According to ML-r²SCAN+rVV10, C$_8$H$_{12}$N$_6$MgO$_6$ (P2$_1$/c) has a bulk elastic modulus of 23.4 GPa.

According to ML-DFT (r2SCAN), MgCu$_3$Ga$_2$ (P$\bar{3}$m1) has a bulk elastic modulus of 106 GPa.

At the ML-DFT (r2SCAN) level, Pt4CuAl5 (P4/mmm) shows a bulk elastic modulus of 188 GPa.

At the ML-DFT (r2SCAN) level, Ca$_3$Zr$_5$Ag$_8$B$_6$Pt$_6$ (P3m1) shows a bulk elastic modulus of 123 GPa.